Compound  Space group  System  Method  Remark  Result
YV2SiNi2Pd4  I4mm  -  ML-DFT (r2SCAN)  -  ħω_p 2.50 eV
HfGe2(021) contact on PbZrO3(100)  -  -  ML-r2SCAN+rVV10 with HSE06 band edges  this method failed a lab check  ΦBn 1.90 eV
triclinic V20GaB12C2  P1, no. 1  -  ML-DFT (r2SCAN)  -  formation enthalpy -0.72 eV atom⁻¹
Rb3Dy(PO4)2  P-3m1  (01-11) surface, from the bulk band edges  ML-hybrid DFT (HSE06)  4f levels left out  ionisation energy 5.98 eV
Tm2Mo3O12  P-421m  neutral Mo vacancy, Mo-rich  ML-DFT (r2SCAN)  -  formation enthalpy 12.17 eV
monoclinic Zn3Hf2VO9  C2/m, no. 12  -  ML-r2SCAN+U  without LO-TO splitting  highest Γ-point phonon frequency 793 cm⁻¹
NaGe  I41/acd  -  ML-DFT (r2SCAN)  -  average lattice thermal conductivity κL at 300 K without isotope scattering (Boltzmann transport equation, r2SCAN) 0.57 W m⁻¹ K⁻¹
cubic Pd  Fm-3m, no. 225  Pd vacancy migration, path: the easiest  ML-r2SCAN on a learned potential's paths  -  barrier height for migration 0.98 eV
monoclinic TbMoO4Br  C2/m, no. 12  -  ML-DFT (r2SCAN)  -  hole effective mass mp* 1.12 m₀
Ta2Co on In2AsP(001)  -  -  ML-DFT (r2SCAN)  -  γ_int 0.38 J/m2
melt-quenched amorphous (Ge0.88Hf0.12)O2  -  -  ML-r2SCAN+rVV10  a learned potential made the glass  ΔE_form -1.94 eV atom⁻¹
rhombohedral SrHf(BO3)2  R-3c, no. 167  -  ML-DFT (PBEsol)  -  estimated bandgap 5.11 eV
YNiPdSi2  I-4m2  -  ML-DFT (r2SCAN)  -  formation enthalpy -0.89 eV atom⁻¹
Au3In in contact with BP(001)  -  -  ML-DFT (r2SCAN)  -  γ_int 0.75 J/m2
cubic LiMgIrH6  F-43m, no. 216  -  ML-DFT (r2SCAN)  -  estimated bandgap 4.04 eV
orthorhombic Mg2HgS3  Fdd2, no. 43  single Hg ↔ Mg site swap, charge: 0  ML-DFT (r2SCAN)  -  close anti-site pair energy 0.01 eV
Zn0.0625Cd0.9375Te/Cd0.75Mg0.25Te on CdTe(001)  -  -  ML-HSE06+SOC  this method failed a lab check  valence band offset ΔEv (positive if lower in Cd0.75Mg0.25Te) 0.16 eV
Zn0.5625Cd0.4375Se/ZnS0.375Te0.625 heterojunction on GaAs(001)  -  -  ML-HSE06+SOC  this method failed a lab check  conduction band offset ΔEc (positive if lower in Zn0.5625Cd0.4375Se) 0.74 eV
monoclinic NaGaGe2O6  C2/c, no. 15  -  ML-DFT (r2SCAN)  -  average lattice thermal conductivity κL at 300 K without isotope scattering (Boltzmann transport equation, r2SCAN) 3.8 W m⁻¹ K⁻¹
SrHfO3/NaSbO3 heterojunction on Sr0.5Pb0.5Zr0.25Ti0.75O3(001)  -  -  an ML model of a dielectric-dependent hybrid+SOC  this method failed a lab check  conduction band offset ΔEc (positive if lower in SrHfO3) -3.73 eV
Pb(111) on TiO2(100) (rutile structure)  -  -  ML-r2SCAN+rVV10 with HSE06 band edges  -  ΦBn 0.31 eV
Mg2ZnSeS2  Cmc21  -  ML-r2SCAN+rVV10  -  shear modulus 22.1 GPa
Cu  Fm-3m  dilute Hf solute  ML-DFT (r2SCAN)  -  ΔH_sol (elemental solute reference) 0.60 eV
melt-quenched amorphous Zn-doped Ta2O5 (12 cation % Zn)  -  -  ML-r2SCAN+rVV10  a learned potential made the glass  density ρ 7.47 g cm⁻³